These calculated values have been blurred a little, so none is exact.

Note on migration of the S$_{\mathrm{O}}$–V$_{\mathrm{O}}$ pair in β-Ga$_{2}$O$_{3}$ (q = 0): upper-bound estimate of the (0 0 1) in-plane migration energy barrier with approximate DFT (r2SCAN) is about 3.71 eV.
In the case of rhombohedral RbYS$_{2}$(10$\bar{1}$1) on trigonal Sm$_{2}$O$_{2}$S(01$\bar{1}$1) (remark: 4f levels left out), the valence-band offset (RbYS$_{2}$ minus Sm$_{2}$O$_{2}$S) from approximate r2SCAN+rVV10 with HSE06 band edges is about 0.0 eV.
Checked the approximate PBE0 ε(2−/3−) − E$_{v}$ for Mg on B's site next to a vacancy of B in BN (F-43m) (remark: Mg_B–v_B can rearrange into a lower defect) and got about 3.2 eV.
Checked the approximate DFT (r2SCAN) E$_{b}$(sol–vac) (attraction positive) for migration of the Ge$_{\mathrm{Ta}}$–V$_{\mathrm{Ta}}$ pair in bcc Ta and got 0.41 eV.
What does approximate hybrid DFT (HSE06) give for the energy of segregation to the interface from within Al$_{0.25}$Ga$_{0.75}$N of substitutional Fe on the Al or Ga site at the Al$_{0.25}$Ga$_{0.75}$N/GaN(0001) heterointerface (2.85×10¹⁴ per cm²)? -0.03 eV.
The short answer is that the approximate DFT (r2SCAN) highest solute-jump saddle-point energy E$_{sp}$ for migration of the Si$_{\mathrm{Sn}}$–V$_{\mathrm{Sn}}$ pair in rutile SnO$_{2}$ (q = -4) is about 1.48 eV.
Density functional theory with approximate hybrid DFT (HSE06) puts the pairing energy (isolated defects minus complex) for neutral pair from neutral constituents for the Be$_{\mathrm{B}}$–Be$_{\mathrm{B}}$ complex in h-BN (P6$_{3}$/mmc) at about -0.25 eV.
Result for the Zn$_{\mathrm{Ga}}$–Se$_{\mathrm{As}}$ complex in zinc-blende GaAs, approximate DFT (r2SCAN) level, lowest energy found relative to the nearest-neighbour configuration for defects 4.7 Å apart in charge state 0: about 0.2 eV.
Using approximate DFT (r2SCAN), we find that the W$_{sep}$ (unrelaxed) for the NiW/a-SiO$_{2}$ interface (remark: a learned potential made the glass) is about 1.21 J/m2.
At the approximate hybrid DFT (HSE06) level, the pairing energy (isolated defects minus complex) for neutral pair from neutral constituents for the Sn$_{\mathrm{Ga}}$–Sn$_{\mathrm{Ga}}$ complex in wurtzite GaN is -0.24 eV.
With the approximate r2SCAN+rVV10 with HSE06 band edges functional, the valence-band offset (MoTe$_{2}$ minus ZrS$_{2}$) for 1L-ZrS$_{2}$/1L-MoTe$_{2}$ (remark: unreliable, as it has next to no gap; this method failed a lab check: barrier for holes) works out to 1.92 eV.
Our approximate hybrid DFT (HSE06) estimate of the ε(2+/0) − E$_{v}$ for the V$_{\mathrm{As}}$–Be$_{\mathrm{Ga}}$ complex in CuAu-type In$_{0.5}$Ga$_{0.5}$As (an ordered alloy) is -0.1 eV.
Estimated energy of segregation to the interface from within Si$_{0.75}$Ge$_{0.25}$ for interstitial sodium at the interface of silicon grown on (001)-oriented Si$_{0.75}$Ge$_{0.25}$ (0.83×10¹⁴ per cm²) (remark: the alloy is an ordered stand-in) (approximate DFT (r2SCAN)): 0.01 eV.
System: substitutional Ga on Ge or Si sites at the Ge/Si$_{0.25}$Ge$_{0.75}$(001) interface (1.59×10¹⁴ per cm²) (remark: the alloy is an ordered stand-in); functional: approximate DFT (r2SCAN); energy of segregation to the interface from within Si$_{0.25}$Ge$_{0.75}$: -0.08 eV.
The approximate r2SCAN with HSE06 band edges p-type Schottky barrier height for TiSb on a GaN(0001) substrate (remark: this method failed its lab check) is about 1.98 eV.
We consider the O-doped Cu Σ17(530) grain boundary (interstitial site 1), for which the approximate r2SCAN (VASP, on a learned potential's structure, cutoff ev: 450, mesh ang: 32) mean segregation energy ΔE$_{seg}$ per point defect is -1.4 eV.
